Rough figures, taken from calculations and perturbed at random

approximate HSE06 gives a complex of a Si substitutional on Zn and a vacancy on the Zn sublattice in wurtzite ZnO a binding energy of the complex (positive means attraction) for EF = Ev + Eg/2 of 2.21 eV.
approximate HSE06 gives a complex of an Al substitutional on Hf and a Ta substitutional on Hf in orthorhombic hafnium oxide HfO2 in Pca2_1, #29 (remark: some electrons of Al_Hf–Ta_Hf(-4) may be the host's own; Al_Hf–Ta_Hf(-4) may not be converged; some electrons of Ta_Hf(-3) may be the host's own) a binding energy of the complex (positive means attraction) for Al_{Hf}⁻¹ + Ta_{Hf}⁻³ -> (Al_{Hf}-Ta_{Hf})⁻⁴ of 0.04 eV.
approximate HSE06 gives a complex of a Ga substitutional on Ge and a Si substitutional on Ge in rutile GeO2 a binding energy of the complex (positive means attraction) for Ga_{Ge}⁰ + Si_{Ge}⁰ + h⁺ -> (Ga_{Ge}-Si_{Ge})⁺¹ of 0.16 eV.
approximate HSE06 predicts that a complex of a substitutional P dopant and a Si self-interstitial in diamond cubic Si in Fd-3m, #227 (remark: P_Si–Si_i(+1) has rearranged away from the named sites) has a binding energy of the complex (positive means attraction) for p-type limit, EF = Ev of -0.55 eV.
approximate HSE06 gives La on Hf's site next to Ti on Hf's site in HfZrO4 in Pc (an ordered alloy) a binding energy of the complex (positive means attraction) for La_{Hf}⁰ + Ti_{Hf}⁰ -> (La_{Hf}-Ti_{Hf})⁰ of 0.3 eV.
approximate HSE06 predicts that a complex of a Ca substitutional on Al and a Ca substitutional on Al in wurtzite AlN in P6_3mc, #186 has a binding energy of the complex (positive means attraction) for Ca_{Al}⁰ + Ca_{Al}⁺¹ -> (Ca_{Al}-Ca_{Al})⁺¹ of 0.18 eV.
approximate HSE06 gives Si on Hf's site next to Si on Hf's site in HfSiO4 in I41/amd a binding energy of the complex (positive means attraction) for neutral pair from neutral constituents of 1.23 eV.
approximate HSE06 predicts that a complex of an Al substitutional on Si and H in an interstitial position in α-quartz SiO2 in P3_221, #154 has a binding energy of the complex (positive means attraction) for Al_{Si}⁻¹ + H_{i}⁺¹ -> (Al_{Si}-H_{i})⁰ of 1.83 eV.
approximate HSE06 predicts that a complex of a Ta substitutional on Zr and an O self-interstitial in monoclinic ZrO2 (remark: Ta_Zr–O_i(-2) is lower with its parts further apart) has a binding energy of the complex (positive means attraction) for Ta_{Zr}⁰ + O_{i}⁻² -> (Ta_{Zr}-O_{i})⁻² of 0.59 eV.
approximate HSE06 gives Mg on Al's site next to N on O's site in rhombohedral LaAlO3 in R-3c a binding energy of the complex (positive means attraction) for Mg_{Al}⁻¹ + N_{O}⁰ -> (Mg_{Al}-N_{O})⁻¹ of -0.13 eV.
approximate HSE06 gives a complex of a C-on-Si antisite defect and a vacancy on the Si sublattice in 4H-SiC in P6_3mc, #186 (remark: C_Si–v_Si can rearrange into a lower defect; v_Si can rearrange into a lower defect) a binding energy of the complex (positive means attraction) for C_{Si}⁰ + V_{Si}⁻² -> (C_{Si}-V_{Si})⁻² of -0.01 eV.
approximate HSE06 predicts that a complex of a Ca substitutional on Al and a Zn substitutional on Al in sapphire (Al2O3) (remark: the host may rearrange around Ca_Al–Zn_Al(+1)) has a binding energy of the complex (positive means attraction) for Ca_{Al}⁺¹ + Zn_{Al}⁰ -> (Ca_{Al}-Zn_{Al})⁺¹ of 1.24 eV.
approximate HSE06 gives C on O's site next to a vacancy of O in bixbyite In2O3 in Ia-3 a binding energy of the complex (positive means attraction) for neutral pair from neutral constituents of 1.6 eV.
approximate HSE06 gives N on S's site next to W on Mo's site in 2H-MoS2 in P63/mmc a binding energy of the complex (positive means attraction) for neutral pair from neutral constituents of 0.23 eV.
approximate HSE06 predicts that a complex of an As substitutional on N and a Si substitutional on Ga in wurtzite GaN in P6_3mc, #186 has a binding energy of the complex (positive means attraction) for As_{N}⁰ + Si_{Ga}⁺¹ -> (As_{N}-Si_{Ga})⁺¹ of -0.01 eV.
approximate HSE06 gives a complex of an Al substitutional on Si and O in an interstitial position in beta-Si3N4 in P6_3/m, #176 a binding energy of the complex (positive means attraction) for Al_{Si}⁰ + O_{i}⁰ -> (Al_{Si}-O_{i})⁰ of 0.66 eV.